Predictions of a model fitted to DFT for real and hypothetical materials (not simulated directly)

formula, theory, remark, static dielectric constant
Ge24Te31Se45 glass, ML-r2SCAN, a learned potential made the glass, 13